These calculated values have been blurred a little, so none is exact

ferroelectric orthorhombic hafnium(IV) oxide, Ti–F defect pair (TiHf–FO) by approximate HSE => binding energy (positive if they attract) (F_O(+1) + Ti_Hf(0) → F_O–Ti_Hf(+1)) -0.05 eV
theta-aluminum(III) oxide, vacancy–Si defect pair (VO–SiAl) by approximate HSE (remark: Si_Al–v_O(-4) can rearrange into a lower defect; some electrons of Si_Al–v_O(-4) may be the host's own; Si_Al–v_O(-4) may not be converged) => transition level below conduction band (-1/-4) -0.09 eV
4H-SiC [P63mc], C on Si's site next to vanadium (V, which isn't a vacancy) on Si's site by approximate HSE => transition level above valence band (0/-1) 2.85 eV
monoclinic zirconium(IV) oxide, N–Ga defect pair (NO–GaZr) by approximate HSE => transition level above valence band (+4/+3) 1.04 eV